Estimates from a network trained on simulations for possibly hypothetical materials (not first-principles results)

## Cu2VTe3(010) surface (Cc, #9)
ML-DFT-r2SCAN results
γ_surf: 0.37 J/m²

## Y5Te2(111) surface (C2/c, #15)
ML-r2SCAN+D4 results
γ_surf: 0.93 J/m²

## Mg2Sc7AgHg3(21-31) surface (P-6, #174)
ML-DFT-PBEsol results
γ_surf: 1.30 J/m²

## TiGeTe3(11-20) surface (R3m, #160)
ML-DFT-r2SCAN results
γ_surf: 0.40 J/m²

## Sr2GaSn (P21/m), (10-1) surface
ML-DFT-r2SCAN results
γ_surf: 0.50 J/m²

## Ba8CrP7F40 (P-1), (100) surface
ML-DFT-r2SCAN results
γ_surf: 0.19 J/m²

## LaAl3N4(001) surface (Pm, #6)
ML-DFT-r2SCAN results
γ_surf: 1.08 J/m²

## NaMg2Si4As7(010) surface (P21, #4)
ML-DFT-r2SCAN results
γ_surf: 0.60 J/m²